Surrogate-model predictions

{"compound": "Ta(110) on top of ZnGeO3(0001)", "method": "ML-estimated r2SCAN+rVV10", "remark": "this method failed a lab check: work of separation", "work of separation [J/m²]": 1.64}
{"compound": "HfB2(10-11) on top of InTaO4(110)", "method": "ML-estimated r2SCAN+rVV10", "remark": "this method failed a lab check: work of separation", "work of separation [J/m²]": 2.14}
{"compound": "Ca(111) in contact with rutile-structured IrO2(101)", "method": "ML-estimated r2SCAN+rVV10", "remark": "this method has passed no lab check, and failed one on pairs that react", "work of separation [J/m²]": 3.94}
{"compound": "Pnnm PtGe2(101) on I-4 Ni3P(110)", "method": "ML-estimated r2SCAN+rVV10", "work of separation [J/m²]": 2.26}
{"compound": "BaBr2(001) on top of SnNb2O6(001)", "method": "ML-estimated r2SCAN+rVV10", "work of separation [J/m²]": 0.6}
{"compound": "TiGe2(010) on top of PdCu3(100)", "method": "ML-estimated r2SCAN+rVV10", "work of separation [J/m²]": 3.1}
{"compound": "Ac(111) on top of Ir(111)", "method": "ML-estimated r2SCAN+rVV10", "work of separation [J/m²]": 4.02}
{"compound": "NiSi(001) on top of In(110)", "method": "ML-estimated r2SCAN+rVV10", "work of separation [J/m²]": 1.84}
{"compound": "LuMg(111) on top of hexagonal C(0001)", "method": "ML-estimated r2SCAN+rVV10", "work of separation [J/m²]": 1.16}
{"compound": "tetragonal ZrO2(001) on top of wurtzite CuI(11-20)", "method": "ML-estimated r2SCAN+rVV10", "work of separation [J/m²]": 0.37}
{"compound": "TaAs(101) on top of Bi(01-12)", "method": "ML-estimated r2SCAN+rVV10", "work of separation [J/m²]": 1.61}
{"compound": "W2C(101) on top of TaAs(101)", "method": "ML-estimated r2SCAN+rVV10", "work of separation [J/m²]": 4.17}
{"compound": "Au(111) on top of AlB2-type YSi2(10-11)", "method": "ML-estimated r2SCAN+rVV10", "work of separation [J/m²]": 2.08}
{"compound": "Cr(110) in contact with rutile-structured IrO2(101)", "method": "ML-estimated r2SCAN+rVV10", "remark": "this method has passed no lab check, and failed one on pairs that react", "work of separation [J/m²]": 4.88}
{"compound": "Fm-3m Ni(100) on P-3m1 CaO2H2(0001)", "method": "ML-estimated r2SCAN+rVV10", "remark": "this method failed a lab check: work of separation", "work of separation [J/m²]": 0.44}
{"compound": "Na2HgO2(110) on top of cubic CuI(110)", "method": "ML-estimated r2SCAN+rVV10", "work of separation [J/m²]": 0.33}